Surrogate-model predictions

At the estimated r²SCAN+rVV10 level, R-3m KYS2(10-14) on R-3 CaSnO3(10-14) shows a work of separation of 0.95 J/m².